* (100) BeCl₂ surface in I4̄2d, tetragonal: ML-r2SCAN+rVV10 γ_surf 0.36 J m⁻²
* Ga₂AlTi₁₀Sb₃ in I4/mmm, tetragonal: ML-r²SCAN E_f -0.54 eV atom⁻¹